Surrogate-model predictions

{"compound": "Fm-3m GdSb(100) on P6_3/mmc Pm(0001)", "method": "ML-estimated r²SCAN+rVV10", "ideal work of separation [J m-2]": 2.26}